Neither calculated nor measured, every value below is a machine-learned model's estimate of what the named method would find. Some random noise has been added.

In the case of an interstitial nickel atom complexed with an interstitial hydrogen atom in fluorite ceric oxide, the pair binding energy for neutral defects (isolated defects minus complex) from estimated hybrid DFT (HSE06) is about 0.56 eV.
Within estimated hybrid DFT (HSE06), the pairing energy for neutral defects (positive means attraction) for a Bi-for-Si substitution complexed with an Ag-for-Ge substitution in zinc-blende Si0.5Ge0.5 (alloy in an ordered configuration) comes to about 1.60 eV.
Property: binding energy (positive if they attract) (between neutral defects); system: P on N's site next to interstitial vanadium in beta-Si3N4 (P63/m); estimated hybrid DFT (HSE06) value: about 0.5 eV.
The estimated hybrid DFT (HSE06) value of the association energy (positive means attraction) for neutral defects for Cuᵢ–Clᵢ in Si is -0.2 eV.
When the B_Si substitutional defect at the interface between NiGe and Si(001) (remark: an idealized interface) is treated with estimated DFT (r2SCAN), the bulk-to-interface segregation energy is -0.71 eV.
